# Predictions of a model fitted to DFT (not first-principles results)

According to ML-r2SCAN with HSE06 band edges, CuZn on ZnO(10$\bar{1}$0) (remark: this method failed a lab check) has an n-type Schottky barrier height of 0.10 eV. According to ML-r2SCAN with HSE06 band edges, VSn$_2$ on diamond(111) (remark: this method failed a lab check) has an n-type Schottky barrier height of 3.99 eV. According to ML-r2SCAN with HSE06 band edges, CaGe on β-Ga$_2$O$_3$(001) (remark: this method failed a lab check) has an n-type Schottky barrier height of -0.14 eV. According to ML-r2SCAN with HSE06 band edges, Zn on ZnO(000$\bar{1}$) (remark: this method failed a lab check) has an n-type Schottky barrier height of -0.07 eV. At the ML-r2SCAN with HSE06 band edges level, Ta$_2$AlC on InP(001) (remark: this method failed a lab check) shows an n-type Schottky barrier height of 0.20 eV. According to ML-r2SCAN with HSE06 band edges, VN on AlGaN$_2$(10$\bar{1}$0) (remark: this method failed a lab check) has an n-type Schottky barrier height of 1.93 eV. According to ML-r2SCAN with HSE06 band edges, YRh$_2$ on CdZnTe$_2$(001) (remark: this method failed a lab check) has an n-type Schottky barrier height of 0.43 eV. According to ML-r2SCAN with HSE06 band edges, Sc$_2$Pt on CdTe(110) (remark: this method failed a lab check) has an n-type Schottky barrier height of -0.12 eV. At the ML-r2SCAN with HSE06 band edges level, HfRu on GaAs(110) (remark: this method failed a lab check) shows an n-type Schottky barrier height of 0.48 eV. According to ML-r2SCAN with HSE06 band edges, Zr$_5$Ge$_3$ on InAs(001) (remark: this method failed a lab check) has an n-type Schottky barrier height of -0.37 eV. According to ML-r2SCAN with HSE06 band edges, YZn12 on SiGe(001) (remark: this method failed a lab check) has an n-type Schottky barrier height of 0.51 eV. According to ML-r2SCAN with HSE06 band edges, YPt$_2$ on 3C-SiC(001) (remark: this method failed a lab check) has an n-type Schottky barrier height of 0.66 eV. According to ML-r2SCAN with HSE06 band edges, Sc$_3$Si$_5$ on Ge(001) (remark: this method failed a lab check) has an n-type Schottky barrier height of 0.19 eV. At the ML-r2SCAN with HSE06 band edges level, Hf$_2$Si on AlN(0001) (remark: this method failed a lab check) shows an n-type Schottky barrier height of 2.48 eV. At the ML-r2SCAN with HSE06 band edges level, SrSi on ZnO(0001) (remark: this method failed a lab check) shows an n-type Schottky barrier height of -0.84 eV. At the ML-r2SCAN with HSE06 band edges level, VB$_2$ on AlGaN$_2$(10$\bar{1}$0) (remark: this method failed a lab check) shows an n-type Schottky barrier height of 1.71 eV. At the ML-r2SCAN with HSE06 band edges level, ScRh$_3$ on H-terminated diamond(001) (remark: this method failed a lab check) shows an n-type Schottky barrier height of 4.30 eV. At the ML-r2SCAN with HSE06 band edges level, MoAl5 on O-terminated diamond(001) (remark: this method failed a lab check) shows an n-type Schottky barrier height of 2.98 eV. According to ML-r2SCAN with HSE06 band edges, Hf$_3$Si$_2$ on Ge(110) (remark: this method failed a lab check) has an n-type Schottky barrier height of 0.50 eV. According to ML-r2SCAN with HSE06 band edges, TiTe on In$_2$AsP(001) (remark: this method failed a lab check) has an n-type Schottky barrier height of -0.16 eV. At the ML-r2SCAN with HSE06 band edges level, PtZn on ZnS(001) (remark: this method failed a lab check) shows an n-type Schottky barrier height of 1.50 eV. At the ML-r2SCAN with HSE06 band edges level, MgIn on Ga$_2$AsSb(110) (remark: this method failed a lab check) shows an n-type Schottky barrier height of 0.15 eV. At the ML-r2SCAN with HSE06 band edges level, TiGa3 on ZnO(000-1) (remark: this method failed a lab check) shows an n-type Schottky barrier height of -0.05 eV. According to ML-r2SCAN with HSE06 band edges, Er$_5$Si$_3$ on β-Ga$_2$O$_3$(001) (remark: this method failed a lab check; 4f levels left out) has an n-type Schottky barrier height of -0.12 eV. According to ML-r2SCAN with HSE06 band edges, Zr$_6$FeAl$_2$ on AlAs(110) (remark: this method failed a lab check) has an n-type Schottky barrier height of 0.57 eV. According to ML-r2SCAN with HSE06 band edges, NbAu$_2$ on 4H-SiC(000$\bar{1}$) (remark: this method failed a lab check) has an n-type Schottky barrier height of 1.54 eV. At the ML-r2SCAN with HSE06 band edges level, ScAs on BP(110) (remark: this method failed a lab check) shows an n-type Schottky barrier height of 1.33 eV. At the ML-r2SCAN with HSE06 band edges level, Zr$_5$Si$_3$ on c-BN(110) (remark: this method failed a lab check) shows an n-type Schottky barrier height of 2.92 eV. According to ML-r2SCAN with HSE06 band edges, Zr$_3$In on Ge(111) (remark: this method failed a lab check) has an n-type Schottky barrier height of 0.46 eV. At the ML-r2SCAN with HSE06 band edges level, Pd2B on β-Ga2O3(001) (remark: this method failed a lab check) shows an n-type Schottky barrier height of 0.60 eV. At the ML-r2SCAN with HSE06 band edges level, PdBi$_2$ on Si(111), with Au segregated at the interface (remark: this method failed a lab check) shows an n-type Schottky barrier height of 0.66 eV. At the ML-r2SCAN with HSE06 band edges level, CrSi on Ge(001) (remark: this method failed a lab check) shows an n-type Schottky barrier height of 0.58 eV.